Learned estimates of DFT results for real and hypothetical materials

formula & symmetry & theory & remark & result \\
\hline
Mn$_{3}$ZrS$_{5}$ & #8 & ML-r²SCAN & - & shear modulus 29.3 GPa \\
amorphous V60Si40 oxynitride with 39% N & - & ML-r²SCAN & a learned potential made the glass & estimated gap with tail states 1.73 eV \\